Learned estimates of DFT results (not calculations).

crystal	symmetry	theory	modulus of elasticity [GPa]
cubic MnV<sub>3</sub>O<sub>4</sub>	Pm-3m	ML-r²SCAN+U	228
orthorhombic Ni<sub>2</sub>Pd<sub>2</sub>Pt	Immm	ML-DFT-r2SCAN	189
monoclinic Sn<sub>12</sub>N<sub>17</sub>	P2/m	ML-DFT-r2SCAN	251
tetragonal Sr<sub>3</sub>Y<sub>4</sub>Ag	P4/mmm	ML-DFT-r2SCAN	41.1